Estimates, from a fitted model

For each compound: ML-estimated melting point [K]; ML-estimated bulk modulus K [gigapascals]
Ce2Ga17 850 73
Cs3PrI6 950 10.3
GaRhF6 1100 43.0
MoSeCl4 470 12.7
NiGeRh 1400 194
KSn2 800 23.2
YbCu4 1200 100
Sr3W2N6 1700 117
Imma EuNi2 1300 97
Na15Si4 740 17.8
LuNi2P2 1900 151
Pnma TlCl3 440 13.2
Br6CeCs2 920 13.6
Li3PSe4 860 27.4
Cmcm La5Ce3 1000 23.7
Li2Fe3Br11 590 15.1